These calculated values have been blurred a little, so none is exact.

Estimated binding energy of the complex for p-type limit, EF = Ev (> 0 is attractive) for Si at the B position next to Si at the B position (Si_B–Si_B) in cubic BAs (approximate HSE06 hybrid DFT): -0.38 eV.
Density functional theory with approximate HSE06 hybrid DFT puts the (+2/+1) level relative to the valence band maximum for S at the C position next to Ti at the Si position (S_C–Ti_Si) in 4H-SiC (P63mc, #186) at about 2.21 eV.
Within approximate r2SCAN meta-GGA, the E_bind of the vacancy-impurity complex (attractive if > 0) for diffusion of the Pd_Ag-V_Ag complex in fcc Ag (Fm-3m, #225) comes to about -0.03 eV.
Note that the approximate r2SCAN meta-GGA three-dimensional diffusion barrier (upper limit) for W hopping between interstitial positions in rhombohedral YOF (R-3m, #166, charge state +2) (remark: In r2SCAN the search met a form with two or more host atoms on other elements' sites, 3.1 eV under the path's top) is 5.55 eV.
The table lists the approximate HSE06 hybrid DFT ΔE vs. main interface site (Ge site, Ge interior) for S substituting for Ge or Si at the Ge/Si(001) heterointerface (1.69×10¹⁴ per cm²) as about -0.02 eV.
At the approximate r2SCAN meta-GGA level, the three-dimensional diffusion barrier (upper limit) for vanadium migration by the interstitial mechanism in HfO2 (Pca21, polar orthorhombic, charge +5) is about 2.79 eV.
Applied to a vertical MoSeS/MoxW1−xS2 (x = 0.75) heterostructure of monolayers, approximate r2SCAN+rVV10 with HSE06 band edges gives the conduction band offset of MoSeS with respect to Mo0.75W0.25S2 as 0.29 eV.
The value we adopt for the approximate HSE06 + SOC ΔE_seg (bulk reference) of As for Si in plane 5 (site 1, with 4 Si as neighbours) at a contact of amorphous Ti0.50Si0.50 on Si, sample 3 is about 0.17 eV.
Applied to N on O's site next to N on O's site in ZrSiO4 (I41/amd), approximate HSE06 hybrid DFT gives the binding energy of the complex for Fermi level at the host's own trapped electron's level (> 0 is attractive) as about -0.8 eV.
For the (+3/+2) level relative to the valence band maximum of antisite As on the Ga sublattice next to Si at the Ga position (As_Ga–Si_Ga) in zinc-blende GaAs (F-43m, #216), approximate r2SCAN meta-GGA yields about 0.50 eV.
The approximate r2SCAN (VASP, relaxed) functional places the ΔE_seg (bulk reference) for the B-for-Si substitution at plane 3, site 1 (4-fold coordinated by Si) in a-Zr0.50Si0.50-on-Si contact sample 4 at about -0.86 eV.
What does approximate r2SCAN meta-GGA give for the impurity segregation energy (interface minus bulk In0.5Ga0.5As) of In0.5Al0.5As on In0.5Ga0.5As(001) with F incorporated interstitially at the interface (1.44×10¹⁴ per cm²)? -0.6 eV.
Approximate HSE06 hybrid DFT | B at the Mg position next to Ti at the Mg position (B_Mg–Ti_Mg) in B1 MgO (remark: B_Mg–Ti_Mg can rearrange into a lower defect) | (0/−1) level relative to the valence band maximum | about 5.83 eV
The approximate r2SCAN+rVV10 prediction for the interface separation energy of a cubic LaAlO3(110)/SrTa2O6(001) junction is 1.82 J m-2.
Going by approximate HSE06 hybrid DFT, the binding energy of the complex for (Ca_Hf–H_i)^+2 from Ca_Hf^0 + H_i^+1 + h⁺ (> 0 is attractive) for Ca at the Hf position next to H at an interstitial site (Ca_Hf–H_i) in monoclinic HfO2 (P21/c, #14) (remark: the host may rearrange around Ca_Hf–H_i(+2); the host may rearrange around Ca_Hf(0)) should be about 0.99 eV.
Next is the InxAl1−xP (x = 0.125)–AlxGa1−xP (x = 0.125) heterointerface grown on GaP(001), where approximate HSE06 + SOC puts the valence band offset of In0.125Al0.875P with respect to Al0.125Ga0.875P at about -0.4 eV.
